These calculated values have been blurred a little, so none is exact.

Evaluating the total energy with the impurity replacing Si in the interior of Si minus that with it at the main interface site for the Si₀.₇₅Ge₀.₂₅/Si(001) heterostructure with an interfacial Ge or Si atom replaced by Zn (1.69×10¹⁴ per cm²) (remark: the alloy is an ordered stand-in) with approximate r²SCAN gives 0.21 eV.
System: the Si₀.₅Ge₀.₅/Si(111) heterostructure with an interfacial Ge or Si atom replaced by Sb (1.95×10¹⁴ per cm²) (remark: the alloy is an ordered stand-in); functional: approximate r²SCAN; E_rel (Ge site, Si₀.₅Ge₀.₅ interior, main interface site = 0): 0.10 eV.
Question: For Sb in place of As or P at the interface of In0.5Al0.5As on InP(001) (1.43×10¹⁴ per cm²), what is the ΔE (replacing P in InP atomic layer 6, with respect to the main interface site) in approximate r²SCAN? Answer: about 0.02 eV.
The interfacial interstitial energy relative to the main interface site obtained with approximate r²SCAN for interstitial Cu at the Si₀.₅Ge₀.₅/Si(110) interface (1.19×10¹⁴ per cm²) (remark: the alloy is an ordered stand-in) is about 0.03 eV.
According to approximate HSE, the total energy with the impurity replacing Si in the interior of Si minus that with it at the main interface site for the Si₀.₅Ge₀.₅/Si(001) heterostructure with an interfacial Ge or Si atom replaced by Se (1.69×10¹⁴ per cm²) (remark: the alloy is an ordered stand-in) equals -0.01 eV.
At the approximate HSE level, the total energy with the impurity replacing Ga in the fourth atomic layer of In₀.₅Ga₀.₅P minus that with it at the main interface site for Mg substituting for Al, Ga or In at the In₀.₅Al₀.₅P/In₀.₅Ga₀.₅P(001) interface (1.55×10¹⁴ per cm²) is about -0.06 eV.
Our approximate r²SCAN estimate of the interfacial interstitial energy relative to the main interface site for interstitial Cl at the In₀.₅Ga₀.₅P/GaAs(001) interface (1.56×10¹⁴ per cm²) is 0.0 eV.
Going by approximate r²SCAN, the total energy with the impurity replacing Si in the interior of Si minus that with it at the main interface site for the Si₀.₇₅Ge₀.₂₅/Si(110) heterostructure with an interfacial Ge or Si atom replaced by Zn (1.19×10¹⁴ per cm²) (remark: the alloy is an ordered stand-in) should be 0.18 eV.
For Sn replacing Al or Ga at the interface of Al₀.₂₅Ga₀.₇₅N grown on GaN(0001) (2.85×10¹⁴ per cm²), approximate HSE gives the E_rel (Ga site, Al₀.₂₅Ga₀.₇₅N interior, main interface site = 0) as about 0.04 eV.
With approximate HSE, the total energy with the impurity replacing Si in the interior of Si minus that with it at the main interface site for Ge on (110) Si with Sb substitution for either Ge or Si at the interface (1.59×10¹⁴ per cm²) is -0.01 eV.
According to approximate r²SCAN, the energy change on moving the impurity from the main interface site to the Si site in the first atomic layer of Si₀.₇₅Ge₀.₂₅ for the Si₀.₇₅Ge₀.₂₅/Si(001) heterostructure with an interfacial Ge or Si atom replaced by Bi (1.69×10¹⁴ per cm²) (remark: the alloy is an ordered stand-in) equals about 0.09 eV.
The table lists the approximate r²SCAN energy for Ga-site substitution in the second In₀.₅Ga₀.₅As atomic layer with respect to the main interfacial site for Fe substituting for Al, Ga or In at the In₀.₅Al₀.₅As/In₀.₅Ga₀.₅As(001) interface (1.44×10¹⁴ per cm²) as 0.0 eV.
Estimated energy for Ge-site substitution in the second atomic layer of Ge with respect to the main interfacial site for Si₀.₅Ge₀.₅ on Ge(001) with a substitutional Sn impurity (Ge or Si site) at the interface (1.55×10¹⁴ per cm²) (remark: the alloy is an ordered stand-in) (approximate HSE): about 0.07 eV.
At the approximate HSE level, the energy of an interstitial in bulk Al₀.₂₅Ga₀.₇₅N relative to the main interface site for interstitial Cu at the Al₀.₂₅Ga₀.₇₅N/GaN(0001) interface (2.85×10¹⁴ per cm²) is 0.03 eV.
The predicted energy change on moving the impurity from the main interface site to the Si site in the first atomic layer of Si₀.₅Ge₀.₅ for Be in place of Ge or Si at the interface of Si0.5Ge0.5 on Si(001) (1.69×10¹⁴ per cm²) (remark: the alloy is an ordered stand-in), using approximate r²SCAN, is 0.16 eV.
Approximate HSE E_rel (P site, In₀.₅Ga₀.₅P interior, main interface site = 0) for the O-on-P substitutional defect at the interface of In₀.₅Al₀.₅P on (001)-oriented In₀.₅Ga₀.₅P (1.55×10¹⁴ per cm²): about 0.9 eV.
In the approximate r²SCAN description of the Bi-on-P substitutional defect at the interface of In₀.₅Al₀.₅P on (001)-oriented In₀.₅Ga₀.₅P (1.55×10¹⁴ per cm²), the E_rel (P site, In₀.₅Al₀.₅P interior, main interface site = 0) is 0.26 eV.
In approximate r²SCAN, the E_rel (In site, In₀.₅Ga₀.₅P interior, main interface site = 0) associated with Mn substituting for Al, Ga or In at the In₀.₅Al₀.₅P/In₀.₅Ga₀.₅P(001) interface (1.55×10¹⁴ per cm²) is 0.1 eV.
